Estimated by a model fitted to DFT

Q: What does ML-r²SCAN+rVV10 give for Pnma TiB(001) on P42/mnm FeGa3(001) (remark: this method failed a lab check: work of separation)?
A: The work of separation per unit area is 3.77 J/m².

Q: What does ML-r²SCAN+rVV10 give for tetragonal Hf3Te2(001) with a rutile-type IrO2(100) overlayer?
A: The work of separation per unit area is 0.55 J/m².

Task: estimate the ML-r²SCAN+rVV10 result for orthorhombic TiGe2(010) with a fluorite-type PtIn2(110) overlayer.
Answer: work of separation per unit area 1.84 J/m²

Q: What does ML-r²SCAN+rVV10 give for P63/mmc SrCuAs(11-20) on Pnma GeS(100)?
A: The work of separation per unit area is 0.78 J/m².

Task: estimate the ML-r²SCAN+rVV10 result for Nowotny–Juza LiZnN(110) with a cubic C(110) overlayer.
Answer: work of separation per unit area 3.21 J/m²

Q: What does ML-r²SCAN+rVV10 give for hexagonal WSe2(0001) with an orthorhombic Ag2O3(110) overlayer?
A: The work of separation per unit area is 0.82 J/m².

Task: estimate the ML-r²SCAN+rVV10 result for cubic YPt3(100) with a monoclinic TiO(20-1) overlayer.
Answer: work of separation per unit area 4.18 J/m²

Q: What does ML-r²SCAN+rVV10 give for rhombohedral BaSiF6(11-20) with a tetragonal MgF2(110) overlayer?
A: The work of separation per unit area is 0.39 J/m².

Q: What does ML-r²SCAN+rVV10 give for P2/c InTaO4(110) on Fd-3m MgSc2S4(110)?
A: The work of separation per unit area is 1.13 J/m².

Task: estimate the ML-r²SCAN+rVV10 result for monoclinic Ba2Bi2O5(100) with an orthorhombic BaPd(010) overlayer (remark: this method failed a lab check: work of separation).
Answer: work of separation per unit area 0.68 J/m²

Q: What does ML-r²SCAN+rVV10 give for B2 TmTl(111) with a NaCl-type GdSb(100) overlayer?
A: The work of separation per unit area is 1.61 J/m².

Q: What does ML-r²SCAN+rVV10 give for Pm-3m ScF3(100) on F-43m BeS(110)?
A: The work of separation per unit area is 0.82 J/m².

Task: estimate the ML-r²SCAN+rVV10 result for P-3m1 Ti2O(01-11) on P-3m1 Ge2As2Te5(0001) (remark: this method failed a lab check: work of separation).
Answer: work of separation per unit area 1.54 J/m²

Q: What does ML-r²SCAN+rVV10 give for Cd(0001) deposited on B-terminated aluminium diboride-type VB2(0001) (remark: this method has passed no lab check, and failed one on pairs that react)?
A: The interface separation energy is 1.59 J/m².

Task: estimate the ML-r²SCAN+rVV10 result for rhombohedral BaTiO3(11-20) with a cubic SrMg(110) overlayer (remark: this method failed a lab check: work of separation).
Answer: work of separation per unit area 1.9 J/m²

Task: estimate the ML-r²SCAN+rVV10 result for cubic PbTiO3(100) with a hexagonal CaIn2P2(10-12) overlayer.
Answer: work of separation per unit area 1.01 J/m²

Task: estimate the ML-r²SCAN+rVV10 result for L12 PaIr3(110) with a cubic ScPt3(110) overlayer.
Answer: work of separation per unit area 5.58 J/m²

Q: What does ML-r²SCAN+rVV10 give for P63/mmc AuSn(10-11) on Pm-3n Nb3Sn(111)?
A: The work of separation per unit area is 2.94 J/m².

Q: What does ML-r²SCAN+rVV10 give for half-Heusler YPtSb(110) with a cubic ThN(100) overlayer (remark: this method failed a lab check: work of separation)?
A: The work of separation per unit area is 1.79 J/m².

Q: What does ML-r²SCAN+rVV10 give for Li(110) deposited on ζ-Fe2N-type V2C(111) (remark: this method has passed no lab check, and failed one on pairs that react)?
A: The interface separation energy is 2.16 J/m².

Task: estimate the ML-r²SCAN+rVV10 result for cubic InSb(100) with a cubic RuAl(100) overlayer (remark: this method failed a lab check: work of separation).
Answer: work of separation per unit area 3.83 J/m²

Q: What does ML-r²SCAN+rVV10 give for cubic Cu3Au(111) with a monoclinic TaSb2(10-1) overlayer?
A: The work of separation per unit area is 1.57 J/m².

Q: What does ML-r²SCAN+rVV10 give for rhombohedral Ti5Al2C3(0001) with a hexagonal ScB2(10-11) overlayer?
A: The work of separation per unit area is 3.76 J/m².

Q: What does ML-r²SCAN+rVV10 give for rhombohedral AgScO2(0001) with a cubic ThN(111) overlayer (remark: this method failed a lab check: work of separation)?
A: The work of separation per unit area is 2.3 J/m².